# Surrogate-model predictions for known or invented materials

- amorphous Te76Ge13Se11: ML-r²SCAN+D3 (remark: a learned potential made the glass) estimated gap without tail states 0.97 eV
- rhombohedral Al2O3 (01-12) covered by BeO (10-10): ML-r²SCAN+rVV10 with HSE06 band edges valence offset (film less substrate) -0.04 eV
- NdYGa6CoPt (Cmmm, #65): ML-r2SCAN (remark: without LO-TO splitting) highest zone-center phonon frequency 274 cm⁻¹
- Sr5Ag2Ge6 (I4/mcm, #140): ML-r2SCAN shear modulus 32.0 GPa
- In4Sn3O12 (001) covered by SnSe (100) [Pnma], lattice match 2: ML-r²SCAN+rVV10 with HSE06 band edges valence offset (film less substrate) 2.98 eV
- B (10-11) covered by Pd5B2 (201), lattice match 2: ML-r²SCAN+rVV10 with HSE06 band edges (remark: this method failed a lab check) electron barrier 1.75 eV
- double perovskite Sr2AlSbO6: ML-r2SCAN formation energy -2.80 eV per atom
- Ca4Sb2Se (I-42d, #122), carriers: both: ML-HSE06 with spin-orbit coupling where it matters mean electron effective mass 1.02 electron masses